Machine-learning estimates, not calculations

Within surrogate r2SCAN+rVV10, an Al(111) coating on VN(001) (remark: this method has passed no lab check, and failed one on pairs that react) is found to have an interface separation energy of 1.4 J/m2. bcc W(111) on a rock-salt NdTe(100) substrate was studied in surrogate r2SCAN+rVV10, where its work of separation per unit area equals 2.2 J/m2. TiO₂(112) (I4₁/amd) on an orthorhombic Ta₃N₅(110) substrate was studied in surrogate r2SCAN+rVV10, where its work of separation per unit area equals 1.1 J/m2. hexagonal MgTe(101̄0) on an ε-GaSe(0001) substrate was studied in surrogate r2SCAN+rVV10, where its work of separation per unit area equals 0.2 J/m2.